formula  symmetry  case  functional  remark  result
Pd3S(1 1 2) surface  Cmcm, #63  -  an ML model of the study of adsorption in HSE06 (starting from r²SCAN's structures)  -  adsorption energy E_ads of O at the HSE06 level 1.76 eV
HfGa2 on Si(111)  -  -  ML-r2SCAN  -  interface energy per unit area 0.85 J m⁻²
SrPdIn2  Cmcm  -  ML-r2SCAN  -  direction-averaged coefficient of linear thermal expansion (CLTE) at room temperature 17.4 ppm/K
Re(0001) bonded to Co-ended CoSi(111) (FeSi type)  -  -  ML-r²SCAN+rVV10  this method failed a lab check  reversible work per unit area to separate the interface into two free surfaces 4.33 J m⁻²
ZnPt6Fe2  C2/m, #12  -  ML-r2SCAN  -  compression modulus 224 GPa
Zn2CaAs2  P-3m1, #164  O_As  ML-HSE06  further charges may be stable  charge-state transition level (+/0) referenced to the VBM 0.58 eV
ScCo2Pt  Fmmm  -  ML-PBEsol  -  ΔH_f -0.49 eV atom⁻¹
Al2Sr3Te2S4(0001) surface  R-3m, #166  -  ML-r²SCAN+rVV10  -  VBM depth below vacuum 5.67 eV
AlSc2(11-20) surface  P6_3/mmc, #194  -  ML-r2SCAN  -  workfunction 3.79 eV
La0.49Si0.45Al0.06O1.36N0.24 glass  -  -  ML-r²SCAN+rVV10  a learned potential made the glass  mass density (ρ) 4.78 g/cc
monolayer MoSi2N4 on Sn(100)  -  -  ML-r²SCAN+rVV10  -  rigid work of separation 0.32 J m⁻²
LaAlO3/PbTiO3 heterostructure, coherently strained to (001)-oriented La0.5Bi0.5Ga0.75In0.25O3  -  -  an ML model of a dielectric-dependent hybrid with spin–orbit coupling  this method failed a lab check  hole barrier from the first layer into the second layer -1.07 eV